# A fitted model's guesses (not calculations)

1. Cu(111)/single-layer TiS₃: ML-r²SCAN+rVV10 with HSE06 band edges (remark: this method failed a lab check) Schottky barrier to the conduction band 0.19 eV
2. RhTe₂/single-layer α-In₂Se₃ (tetrahedral In down): ML-r²SCAN+rVV10 with HSE06 band edges (remark: this method failed a lab check) Schottky barrier to the conduction band 0.99 eV
3. Y(0001)/single-layer HfSe₂: ML-r²SCAN+rVV10 with HSE06 band edges (remark: this method failed a lab check) Schottky barrier to the conduction band 0.17 eV
4. monolayer MoS2 on Pt(111): ML-r²SCAN+rVV10 with HSE06 band edges (remark: this method failed a lab check) Schottky barrier to the conduction band 0.88 eV
5. monolayer PdSe2 on In(001): ML-r²SCAN+rVV10 with HSE06 band edges (remark: this method failed a lab check) Schottky barrier to the conduction band 0.65 eV
6. monolayer α-In2Se3 (tetrahedral In down) on Pd(111): ML-r²SCAN+rVV10 with HSE06 band edges (remark: this method failed a lab check) Schottky barrier to the conduction band 0.61 eV
7. monolayer MoS2 on Cu(100): ML-r²SCAN+rVV10 with HSE06 band edges (remark: this method failed a lab check) Schottky barrier to the conduction band 0.57 eV
8. TiSe₂/single-layer WS₂: ML-r²SCAN+rVV10 with HSE06 band edges (remark: this method failed a lab check) Schottky barrier to the conduction band 1.60 eV